# Estimates from a network trained on simulations for materials that may not exist

crystal; symmetry; case; functional; result
(101)-oriented NiGa surface; P4/mmm; -; ML-r2SCAN; E_ads(F) from r2SCAN -0.39 eV
CuPtSe4; P2/m; (301) surface; ML-r2SCAN; E_ads(F) from r2SCAN 0.53 eV
PtRh2; Immm; (110) surface; ML-RPBE; *CO adsorption energy ΔE from RPBE -1.69 eV
CaHf3TiSe8; R-3m; (21-34) surface; ML-RPBE; RPBE-calculated nitrogen adsorption energy ΔE_N* 0.38 eV
(100)-oriented AlCrO3 surface; C2/c; -; ML-RPBE; *OH adsorption energy ΔE from RPBE 0.79 eV
(110)-oriented Ni7Pd3 surface; I-43m; -; ML-RPBE; RPBE-calculated oxygen adsorption energy ΔE_O* 0.23 eV
(102)-oriented Mg2TeS surface; I-42d; -; ML-RPBE; RPBE-calculated nitrogen adsorption energy ΔE_N* 1.66 eV
(001)-oriented copper aluminium disulphide surface; I-42d; -; ML-RPBE; RPBE-calculated hydrogen adsorption energy ΔE_H* 0.47 eV
(111)-oriented TiIr7 surface; Fm-3m; -; an ML model of the study of adsorption in HSE06 (starting from r²SCAN's structures); HSE06-calculated hydrogen adsorption energy ΔE_H -0.77 eV
(001)-oriented AlW4Mo4 surface; Fmmm; -; ML-r2SCAN; DFT-r2SCAN NH3 adsorption energy -1.04 eV
Mg4Cu6Ni2Sn; P-6m2; (11-20) surface; an ML model of the study of adsorption in HSE06+D4 (starting from r²SCAN+rVV10's structures); energy change on oxygen adsorption using the HSE06 hybrid functional with Grimme's D4 dispersion -0.81 eV
(121)-oriented YCdS3 surface; Pnma; -; an ML model of the study of adsorption in HSE06 (starting from r²SCAN's structures); energy of adsorption of H2O from the Heyd–Scuseria–Ernzerhof (HSE06) functional -0.92 eV
(112)-oriented CeRhZn2 surface; Cmcm; -; ML-RPBE; RPBE-calculated nitrogen adsorption energy ΔE_N* -0.81 eV
(101)-oriented TiNiSi-type ScRuSi surface; -; -; ML-RPBE; RPBE-calculated nitrogen adsorption energy ΔE_N* -1.05 eV
(11-20)-oriented Cu2Ge surface; P63/mmc; -; ML-RPBE; RPBE-calculated oxygen adsorption energy ΔE_O* 0.65 eV
(0001)-oriented ThWTa2C4 surface; R3m; -; an ML model of the study of adsorption in HSE06 (starting from r²SCAN's structures); HSE06-calculated nitrogen adsorption energy ΔE_N -1.30 eV
(100)-oriented CuAu3 surface; I4/mmm; -; ML-RPBE; RPBE-calculated hydrogen adsorption energy ΔE_H* 0.22 eV
(111)-oriented Ba2AuSn3 surface; Fmmm; -; ML-r2SCAN; E_ads(C) from r2SCAN 3.86 eV
La2PdTe; Cmcm; (113) surface; ML-BEEF-vdW, on RPBE's structures; CH3 adsorption energy (BEEF-vdW) 0.38 eV
Li2ZnGeTe4; I-42m; (102) surface; ML-RPBE; *CO adsorption energy ΔE from RPBE -0.30 eV
(111)-oriented Ba7SrIn12Cu4 surface; Pmm2; -; ML-RPBE; RPBE-calculated hydrogen adsorption energy ΔE_H* -0.27 eV
(100)-oriented Tl3Fe2Al3 surface; C2/m; -; ML-r2SCAN; DFT-r2SCAN CH3 adsorption energy 0.83 eV
(100)-oriented CBi2 surface; P2; -; ML-r2SCAN; E_ads(S) from r2SCAN -0.16 eV
(201)-oriented Zr3VC4 surface; Cmmm; -; ML-RPBE; RPBE-calculated chlorine adsorption energy ΔE_Cl* -1.07 eV